Estimated by a model fitted to DFT

At the ML-r2SCAN+rVV10 level, CoSn$_{2}$(110)/Be$_{2}$C(111) (remark: this method failed a lab check: work of separation) shows a work of separation of 0.87 J/m².
At the ML-r2SCAN+rVV10 level, Pt(100)/Nb$_{2}$GaC(0001) shows a work of separation of 6.69 J/m².
At the ML-r2SCAN+rVV10 level, P21/m Bi2In4S9(100) on F-43m SiGe(110) shows a work of separation of 0.97 J/m².
At the ML-r2SCAN+rVV10 level, HfN(100)/BaSnO$_{3}$(100) (remark: this method failed a lab check: work of separation) shows a work of separation of 2.92 J/m².
At the ML-r2SCAN+rVV10 level, F-43m ZnSe(110) on Fd-3m MgAl2O4(100) shows a work of separation of 1.54 J/m².
At the ML-r2SCAN+rVV10 level, hexagonal Co(0001)/CrB(021) shows a work of separation of 5.54 J/m².
According to ML-r2SCAN+rVV10, Ni$_{2}$Ge(001)/PdSb$_{2}$(110) has a work of separation of 3.28 J/m².
At the ML-r2SCAN+rVV10 level, W$_{5}$Si$_{3}$(101)/MgPdF$_{6}$(01-12) (remark: this method failed a lab check: work of separation) shows a work of separation of 4.47 J/m².
At the ML-r2SCAN+rVV10 level, P63/mmc Tc(10-11) on Pm-3m Cu3Au(111) shows a work of separation of 3.97 J/m².
At the ML-r2SCAN+rVV10 level, YGe(010)/NiB(010) shows a work of separation of 2.42 J/m².
At the ML-r2SCAN+rVV10 level, ZrN(100)/Mo$_{3}$Ge(100) shows a work of separation of 2.9 J/m².
According to ML-r2SCAN+rVV10, SrTl(100)/hexagonal MoS$_{2}$(0001) (remark: this method failed a lab check: work of separation) has a work of separation of 1.45 J/m².